Compound; Space group; Functional; Abbe's number
ZnYSmO4; P63/m; ML-r²SCAN+U shifted to the HSE06 gap; 40.1
Fr₃LaNb₂O₈; P2; ML-r²SCAN shifted to the HSE06 gap; 38.2
Ca₃Cr₂O₇; Cmc2₁; ML-r²SCAN shifted to the HSE06 gap; 8.0
CdI₃SSb₂Se; Pm; ML-r²SCAN+rVV10 shifted to the HSE06 gap; 5.75
F₆K₂LiSe; P3̄m1; ML-r²SCAN+U shifted to the HSE06 gap; 37.8
Cd₂CoO₆Te; P2₁/c; ML-r²SCAN shifted to the HSE06 gap; 22.7
ZnIn2At8; C2/m; ML-r²SCAN+U shifted to the HSE06 gap; 6.8
DyNO₄; Pcca; ML-r²SCAN+U shifted to the HSE06 gap; 39.0
MgO₆Pd₂Zn; P1̄; ML-r²SCAN shifted to the HSE06 gap; 8.5
AlCsGe₃P₂Se₁₄; P1̄; ML-r²SCAN+rVV10 shifted to the HSE06 gap; 8.5
Ba₄CaO₅; I4/m; ML-r²SCAN shifted to the HSE06 gap; 26.6
O₆PbRaTe; P312; ML-r²SCAN shifted to the HSE06 gap; 24.2
La2Y2Bi2O9; C2; ML-r²SCAN shifted to the HSE06 gap; 23.6
CF₆Zn; Fm3̄m; ML-r²SCAN shifted to the HSE06 gap; 113
FrGe₂O₆Sc; C2/c; ML-r²SCAN shifted to the HSE06 gap; 45.9
MoNb₂O₁₀Ti; P2₁; ML-r²SCAN shifted to the HSE06 gap; 19.1
BaCaIn₄MgS₉; Cmcm; ML-r²SCAN+rVV10 shifted to the HSE06 gap; 12.5
AgBa₂NpO₆; C2/m; ML-r²SCAN shifted to the HSE06 gap; 9.7
KS₇SiY₃; P6₃; ML-r²SCAN shifted to the HSE06 gap; 15.9
Ca₂HfPbS₆; R3; ML-r²SCAN shifted to the HSE06 gap; 5.97
AlBiSe₃; Pcca; ML-r²SCAN shifted to the HSE06 gap; 6.9
Cu3ZrF10; Cmcm; ML-r²SCAN shifted to the HSE06 gap; 44.9
Nb₃O₁₂RbSe₂; I4̄m2; ML-r²SCAN shifted to the HSE06 gap; 22.6
C19H13Br2NO2S; P-1; ML-r²SCAN+rVV10 shifted to the HSE06 gap; 15.7
Br₆CsInPb; P312; ML-r²SCAN+rVV10 shifted to the HSE06 gap; 19.8
SrTeO4; Pbcn; ML-r²SCAN shifted to the HSE06 gap; 40.4
Cl₂₀In₅K₃Rb₂Zn₅; P1̄; ML-r²SCAN+rVV10 shifted to the HSE06 gap; 20.4
Cd2ReWF12; P-1; ML-r²SCAN+U shifted to the HSE06 gap; 46.7
CsO₇P₂V; P2₁/c; ML-r²SCAN+U shifted to the HSE06 gap; 41.0
CaCl₂O₄Sb₂Sr; R3̄c; ML-r²SCAN+rVV10 shifted to the HSE06 gap; 22.2
CdF₆Pd; R3̄m; ML-r²SCAN shifted to the HSE06 gap; 22.7
CdCr₂F₈; C2/m; ML-r²SCAN+U shifted to the HSE06 gap; 54.4